compound & space group & case & theory & remark & result \\
\hline
glassy Si27.2Zr5Sc1.3O66.4 & - & - & ML-r2SCAN with HSE06's shift & a learned potential made the glass; this method failed a lab check & estimated optical gap E_opt from Tauc extrapolation 6.06 eV \\
ZnO & P63mc & Al on Zn's site & ML-HSE06 & further charges may be stable & ε(+/0) − Ev 2.47 eV \\
HfMg4Hg7B2Ir5 & P42/nnm & - & ML-r2SCAN & - & plasma frequency 4.14 eV \\
HoIr3Ag2 & P6/mmm & - & ML-r2SCAN & - & plasma energy ħω_p (r2SCAN) 3.83 eV \\